Estimates, from a fitted model

# ML-estimated highest Raman-active frequency [cm⁻¹]; ML-estimated melting point [kelvins]; ML-estimated Young's modulus [GPa]; ML-estimated enthalpy of formation [eV/atom]
ZrHgS3 = 370, 1312, 54, -1.16
cesium ditungstate (Cs2W2O7) = 963, 1105, 56, -2.32
Cd2BiSbO6 = 677, 1463, 140, -1.45
Mo9S11 [P63/m, No. 176] = 421, 1324, 61, -0.69
LaZn2C2 = 682, 1636, 174, -0.21
NaBe4TaO7 = 1031, 1828, 220, -2.97
EuSbO4 = 752, 1839, 172, -2.57
CsBr0.93Cl0.07 = 88.9, 892, 20.9, -2.12
NaTc3Cl13 = 422, 548, 20.5, -1.06
Rb2NaYCl6 = 287, 1023, 26.6, -2.45
TlO2 = 635, 1145, 104, -0.57
promethium(III) sulfide (Pm2S3) = 314, 2032, 98, -2.36
Ni0.4Cu0.6Ga2O4 = 752, 1730, 189, -1.90
ordered Cd1.5Zn1.5F8Ge = 519, 913, 64, -2.41
HoScGaPO7 = 1110, 1841, 175, -3.22
AgBiAs4O12 = 939, 1087, 89, -1.29
RbTaGe3Te9 = 269, 893, 25.1, -0.34
KAgS5 = 469, 625, 22.8, -0.39
Nb2Si = 423, 2718, 295, -0.61
RbSiP2O7F = 1267, 1094, 80, -2.76
RuGeO3 = 745, 1477, 214, -1.38
Cu2As1.06P0.94O7 = 1162, 1200, 103, -1.54
Co4Sm2O9 = 711, 1926, 201, -2.20
KCoMo2O8 = 951, 1221, 48.3, -1.92